Rough figures, taken from calculations and perturbed at random

When a carbon atom occupying an aluminum lattice site paired with a titanium atom occupying an aluminum lattice site in α-alumina is calculated with approximate HSE06 (remark: C_Al–Ti_Al(0) has rearranged away from the named sites; C_Al–Ti_Al(-1) has rearranged away from the named sites), the transition level ε(-1/0) measured from the VBM is 5.67 eV.